Approximate values: calculated results with some random noise added.

We report the approximate r²SCAN+rVV10 with HSE06 band edges E_v(film) - E_v(substrate) for a film of C2/c SnNb₂O₆ (100) on Cmc2₁ Si₂N₂O (100) as about 2.49 eV.
For reference, the approximate r²SCAN lowest energy found relative to the nearest-neighbour configuration for defects 3.85 Å apart in charge state -2 for the Mg(Al)-Ca(Al) complex in α-Al₂O₃ is -0.46 eV.
For Bi2Te3 on MoSSe (remark: this method failed a lab check: barrier for holes), the approximate r²SCAN+rVV10 with HSE06 band edges E_v(bottom layer) - E_v(top layer) is 0.12 eV.
Within the approximate HSE approximation, the E_mig for 3D diffusion for nitrogen diffusing interstitially in diamond-cubic C (Fd3̄m, cubic, q = 0, unpaired electrons: 1) takes the value 2.2 eV.
The approximate HSE number for the E_mig for 3D diffusion of vanadium diffusing interstitially in diamond-cubic Ge (Fd3̄m, cubic, q = +2, unpaired electrons: 3) is about 0.95 eV.
Turning to germanium diffusing interstitially in cuprite Cu₂O (Pn3̄m, cubic, q = 0) (remark: The lowest form's or the saddle's largest moves, in the smaller cell and then in HSE06, add up to over 0.8 Å, so HSE06's value is less sure), the approximate HSE E_mig for 3D diffusion amounts to 0.7 eV.
Within approximate r²SCAN, the trap level E_t − E_v (3−/2−) for the Sr(Hf)-C(O) complex in monoclinic ordered Hf₀.₅Zr₀.₅O₂ (Pc, monoclinic, alloy in an ordered configuration) comes to 3.22 eV.
With approximate r²SCAN, the Arrhenius activation energy for diffusion for diffusion of iridium-site indium via iridium vacancies in fcc Ir (Fm3̄m, cubic) is 3.79 eV.
Approximate HSE impurity energy at the interface relative to the Ge interior for Bi in place of Ge or Si at the interface of Ge on Si(001) (1.69×10¹⁴ per cm²): 0.0 eV.
This section concerns the Sr(Hf)-Sc(Hf) complex in orthorhombic HfO₂ (Pca2₁, orthorhombic), whose binding energy of the complex (Sc(Hf)′ + Sr(Hf)× ⇌ (Sc(Hf)–Sr(Hf))′, > 0 is attractive) in approximate HSE is about 0.3 eV.
For the metastable trap level E_t − E_v (2−/−) of the V(Si)-Ti(Hf) complex in tetragonal HfSiO₄ (I4₁/amd, tetragonal) (remark: Ti_Hf–v_Si can rearrange into a lower defect), approximate r²SCAN yields 2.50 eV.
For the binding energy between a solute atom and a vacancy (positive if favourable) for diffusion of silver-site tantalum via silver vacancies in fcc Ag (Fm3̄m, cubic) (remark: The lowest form has the vacancy as far from the guest as the definition allows, so they may repel, and be kept together only by the definition), the approximate r²SCAN value is 0.0 eV.
The short answer is that the approximate HSE06 + SOC E_v(first layer) - E_v(second layer) for InAs0.75P0.25/In0.8125Ga0.1875As on InAs(001) is -0.1 eV.
With approximate HSE06 + SOC, the E_c(second layer) - E_c(first layer) for the junction between In₀.₇₅Al₀.₂₅As₀.₃₇₅Sb₀.₆₂₅ and In₀.₆₈₇₅Al₀.₃₁₂₅As₀.₁₈₇₅Sb₀.₈₁₂₅, (001) orientation, at the in-plane lattice constant of InAs₀.₃₁₂₅Sb₀.₆₈₇₅ is about 0.3 eV.
For the E_c(film) - E_c(substrate) for a film of I4₁/amd HfSiO₄ (101) on Pa3̄ RuTe₂ (110), the approximate r²SCAN+rVV10 with HSE06 band edges value is 4.18 eV.
